monoclinic Ba2TlKI6 [Cm] | ML-r²SCAN+rVV10 | energy of formation: -1.69 eV/atom
monoclinic Pb5HfCs8Cl4O10 [P2/m] | ML-r²SCAN+rVV10 | energy of formation: -1.93 eV/atom